Estimated by a model fitted to DFT

* LaCu$_{2}$ (10$\bar{1}$1) on top of ScAlN$_{2}$ (010) [wurtzite (10-10)]: ML-estimated r2SCAN+rVV10 (remark: this method failed a lab check: work of separation) interfacial work of separation 1.8 J/m²
* Ti$_{2}$C (100) on top of RuO$_{2}$ (110): ML-estimated r2SCAN+rVV10 interfacial work of separation 6.8 J/m²
* AlGaN$_{2}$ (010) [wurtzite (10-10)] on top of B$_{6}$P (01$\bar{1}$2): ML-estimated r2SCAN+rVV10 interfacial work of separation 3.5 J/m²
* Pnma TiSi(001) on Fd-3m Bi2Ir2O7(111): ML-estimated r2SCAN+rVV10 interfacial work of separation 3.3 J/m²
* KPrS$_{2}$ (0001) on top of Sb$_{2}$Te$_{3}$ (0001): ML-estimated r2SCAN+rVV10 interfacial work of separation 0.3 J/m²
* Ca$_{3}$VN$_{3}$ (001) on top of hexagonal BN (0001): ML-estimated r2SCAN+rVV10 interfacial work of separation 0.4 J/m²
* I4/mcm Hf2Ge(112) on P63/mmc Hf(0001): ML-estimated r2SCAN+rVV10 interfacial work of separation 4.1 J/m²
* P-3m1 CaMg2N2(0001) on Fm-3m PbF2(111): ML-estimated r2SCAN+rVV10 interfacial work of separation 0.8 J/m²
* R-3m As(0001) on Pnnm RuSb2(110): ML-estimated r2SCAN+rVV10 (remark: this method failed a lab check: work of separation) interfacial work of separation 0.4 J/m²
* Pm-3m HoMg(100) on Pm-3m Fe4N(100): ML-estimated r2SCAN+rVV10 interfacial work of separation 3.4 J/m²
* HfIr$_{3}$ (111) on top of TbMg (111): ML-estimated r2SCAN+rVV10 interfacial work of separation 3.6 J/m²
* ScSb (100) on top of NdCd (110): ML-estimated r2SCAN+rVV10 interfacial work of separation 1.4 J/m²